ML-r2SCAN meta-GGA predicts that the (100) face of sodium iridium fluoride (Na3IrF7) (space group P4/mbm) has a surface energy of 0.35 J/m2.
ML-r2SCAN+rVV10 predicts that a LuS(100)/Pt3Te4(0001) junction (remark: this method failed a lab check) has a work of separation of 1.27 J/m².
ML-HSE06 hybrid DFT predicts that C5H11InNO7S (space group P2_1) has a predicted band gap of 6.12 eV.
ML-HSE06 hybrid DFT predicts that RbLi7Si2O8 (space group C2/m) has a predicted band gap of 6.68 eV.
ML-r2SCAN+rVV10 gives P4/nmm ZrSiSe(001) on Pnma LaRhO3(110) (remark: this method failed a lab check) a work of separation of 0.88 J/m².
ML-r2SCAN, over all directions predicts that TiGeSe4 (space group Cmc21) has a mean electron effective mass of 0.75 m_e.
ML-r2SCAN+rVV10 gives Rb2LiNp3S8 (space group P1) a hole mass of 5.4 m_e.
ML-r2SCAN meta-GGA predicts that intermetallic Sr2Mg4Zn3Al (space group P-4m2) has a shear modulus of 17.3 GPa.
ML-r2SCAN meta-GGA predicts that Y6Te2Se (space group C2/m) has a phonon-limited resistivity at 300 K of 84 μΩ cm.
ML-r2SCAN meta-GGA predicts that an isolated In solute atom in face-centered cubic elemental magnesium has a heat of solution from its element of -0.32 eV.
an ML model of the study of adsorption in HSE06+D4 (starting from r2SCAN's structures) predicts that the (01-13) face of plutonium zirconium tin sulfide (Pu2ZrSn3S9) (space group P-3m1) has an adsorption energy of S by HSE06+D4 of 0.17 eV.
ML-r2SCAN+rVV10 predicts that amorphous Sb34Hf15Te51 (remark: a learned potential made the glass) has a density of 6.48 g/cm³.
ML-r2SCAN+rVV10 with HSE06 band edges gives Fm-3m LiBr(100) on Pm-3m SrTiO3(110), fit 2 a valence offset (film less substrate) of 0.43 eV.
ML-r2SCAN meta-GGA predicts that the LiV10Si3W2(112) surface (space group P-4m2) has a work function of 3.86 eV.
ML-DFT-LDA gives the (100) surface of Y3MnV2Ni9 (space group Amm2) a work function of 3.88 eV.
ML-r2SCAN+rVV10 gives Bi2SiSe5 (space group Cmc2_1) a hole mass of 0.82 m_e.